Predictions of a model fitted to DFT.

[ML-r2SCAN+rVV10] K4Au6S5 in P-62c, (10-10) surface: surface energy per unit area = 0.41 J/m^2
[ML-r²SCAN] trigonal MgBa2H6(11-21) surface in P-3m1: surface energy per unit area = 0.52 J/m^2
[ML-r²SCAN] rhombohedral Au6ZnSr6Ba6(01-15) surface in R-3m: surface energy per unit area = 0.42 J/m^2
[ML-r2SCAN+rVV10] rhombohedral Ca2PoAs(10-14) surface in R-3m: surface energy per unit area = 0.49 J/m^2
[ML-r²SCAN] monoclinic AlRuZn2(0 0 1) surface in C2/m: surface energy per unit area = 1.20 J/m^2
[ML-r2SCAN+rVV10] tetragonal ordered GaSb0.5As0.5(1 1 0) surface in I-42d: surface energy per unit area = 0.75 J/m^2
[ML-r²SCAN] HoPd2Ga in Fm-3m, (110) surface: surface energy per unit area = 1.10 J/m^2
[ML-r2SCAN+rVV10] orthorhombic Hg2AgTlS4(0 1 0) surface in Pmn2_1: surface energy per unit area = 0.28 J/m^2